AlBr [Cmcm]
functional: ML-r²SCAN+rVV10
magnetic moment per atom: 0.000 μ_B/atom

Mg3Cd2Cu2O10 [R-3c]
functional: ML-r2SCAN
average volume per atom: 10.8 Å³/atom